formula, space group, theory, bare Drude plasma energy [eV]
Y2Mg4Zn3In2Cu2, P3, ML-r2SCAN meta-GGA, 4.36
rhombohedral Gd2PtAl6Si4, "R-3m, No. 166", ML-r2SCAN meta-GGA, 3.82
tetragonal CaPtSnGa2, "I4mm, No. 107", ML-r2SCAN meta-GGA, 5.65
orthorhombic Zr3NiIr2GaSc2, "Amm2, No. 38", ML-r2SCAN meta-GGA, 2.95
MnPb3, P21/m, ML-r2SCAN meta-GGA, 4.31
cubic Nb6BiSn, "Pm-3, No. 200", ML-r2SCAN meta-GGA, 2.94
SrAu11Ge, C2/m, ML-r2SCAN meta-GGA, 4.75
tetragonal Ba4Sr10RhAu2, "I4/mcm, No. 140", ML-r2SCAN meta-GGA, 1.69
cubic Ni21AlB20, "Pm-3m, No. 221", ML-r2SCAN meta-GGA, 2.56
tetragonal Nb2Mn2Fe2ZnAl, "P-4m2, No. 115", ML-r2SCAN meta-GGA, 2.63
tetragonal Zn4Ag3Al, "P4/mmm, No. 123", ML-r2SCAN meta-GGA, 8.12
tetragonal V2WFe, "P4/mmm, No. 123", ML-r2SCAN meta-GGA, 5.25
tetragonal Sc2MnSnC, "P4/mmm, No. 123", ML-r2SCAN meta-GGA, 2.60
rhombohedral SrMgAg4Zn2, "R-3m, No. 166", ML-r2SCAN meta-GGA, 6.49
tetragonal PtSeBr, "P4_2/mmc, No. 131", ML-r2SCAN meta-GGA, 4.50
Te2Ru3, R-3m, ML-r2SCAN meta-GGA, 3.40